Estimates for ideal, clean interfaces

Formula, Functional, Remark, Ideal work of separation [J/m²]
Sc3InN (110) covered by A15 W (110), ML-estimated r²SCAN+rVV10, -, 3.45
TaB2 (10-11) covered by ErAs (100), ML-estimated r²SCAN+rVV10, -, 1.62
LuMg (100) covered by Li (100), ML-estimated r²SCAN+rVV10, -, 1.45
rhombohedral LaAlO3 (10-14) covered by trigonal Si3N4 (10-10), ML-estimated r²SCAN+rVV10, -, 3.45
CrB4 (101) covered by TmMg (110), ML-estimated r²SCAN+rVV10, -, 3.38
Rb2Te (111) covered by YSb (100), ML-estimated r²SCAN+rVV10, this method failed a lab check: work of separation, 0.21
TiAl3 (001) covered by MgPd (100), ML-estimated r²SCAN+rVV10, -, 3.92
Ag (001) bonded to MgF2 (101), ML-estimated r²SCAN+rVV10, this method failed a lab check: a work of adhesion's change between two substrates, 0.45
Immm Ti3B4(001) on Fd-3m ZnGa2O4(111), ML-estimated r²SCAN+rVV10, this method failed a lab check: work of separation, 3.11
I4/mmm K2HgO2(001) on Pnma Bi2S3(100), ML-estimated r²SCAN+rVV10, -, 0.26
hexagonal GaN (10-10) covered by ScB2 (10-11), ML-estimated r²SCAN+rVV10, this method failed a lab check: work of separation, 2.22
Tm2O2S (0001) covered by WB (001), ML-estimated r²SCAN+rVV10, this method failed a lab check: work of separation, 1.64
wurtzite CuI (10-10) covered by Na2Se (111), ML-estimated r²SCAN+rVV10, -, 0.37
P4/nmm InBi(001) on P3121 AlAsO4(01-12), ML-estimated r²SCAN+rVV10, this method failed a lab check: work of separation, 0.75
RbCl (100) covered by Ga2Se3 (010), ML-estimated r²SCAN+rVV10, -, 0.27
ErMg (100) covered by YCo5 (10-10), ML-estimated r²SCAN+rVV10, -, 3.77
IrSi (010) covered by PdHg (101), ML-estimated r²SCAN+rVV10, -, 2.62
ScGe2 (001) covered by Na (100), ML-estimated r²SCAN+rVV10, -, 1.02
Ru (10-10) covered by Pd7Se4 (010), ML-estimated r²SCAN+rVV10, -, 3.29
ZnWO4 (110) covered by Ir (111), ML-estimated r²SCAN+rVV10, this method failed a lab check: work of separation, 1.46
P63/mmc Zn(0001) on P42/mnm RuO2(100), ML-estimated r²SCAN+rVV10, -, 1.7
P63/mmc Co(10-11) on I41/amd Sn(110), ML-estimated r²SCAN+rVV10, -, 2.54
ThSe2 (100) covered by TmTl (110), ML-estimated r²SCAN+rVV10, this method failed a lab check: work of separation, 1.25
ZnPdF6 (0001) covered by NbGe2 (0001), ML-estimated r²SCAN+rVV10, this method failed a lab check: work of separation, 3.29